Estimates, from a fitted model

# ML-estimated lattice constant c [ångströms]; ML-estimated coefficient of linear thermal expansion [10⁻⁶ K⁻¹]; ML-estimated formation energy [eV/atom]
Nd₃Mn₇Au₂ (space group R3̄m): 13.9 14 -0.29
CaCo₁.₆₁Fe₀.₃₉As₂ (space group I4/mmm): 10.6 16 -0.61
BaHf(TiO₃)₃ (space group P6̄c2): 10.2 4.1 -3.43
SrZnBi₂ (space group I4/mmm): 16.3 20 -0.54
rhombohedral samarium oxyfluoride: 17.2 12 -4.18
K₄Zr₂Se₃O₁₂ (space group R3̄): 13.7 23 -2.18
CsSrCoF₆ (space group P3̄1c): 8.6 19 -3.04
CuClF (space group P4/nmm): 7.8 19 -1.25